Estimated by a model fitted to DFT

Within estimated hybrid DFT (HSE06), the complex formed by a Cu atom occupying a Si lattice site and a N atom occupying a C lattice site in 4H-silicon carbide [P6_3mc] is found to have an E_bind for Cu_Si (q = -2) + N_C (q = +1) → (Cu_Si-N_C) (q = -1) (positive if bound) of 1.92 eV. Within ML-hybrid DFT (HSE06), the complex formed by an Ag atom occupying an Al lattice site and a native N interstitial in aluminum nitride (AlN) is found to have an E_bind for Ag_Al (q = -1) + N_i (q = +1) → (Ag_Al-N_i) (q = 0) (positive if bound) of 1.78 eV. Within estimated hybrid DFT (HSE06), B on Si's site next to interstitial K in diamond cubic Si [Fd-3m] is found to have an E_bind for B_Si (q = -1) + K_i (q = +1) → (B_Si-K_i) (q = 0) (positive if bound) of 0.35 eV. The complex formed by an O vacancy defect and an interstitial N atom in zinc oxide (ZnO) was studied in ML-predicted hybrid DFT (HSE06), where its E_bind for Vac_O (q = +2) + N_i (q = -1) → (Vac_O-N_i) (q = +1) (positive if bound) equals 2.61 eV.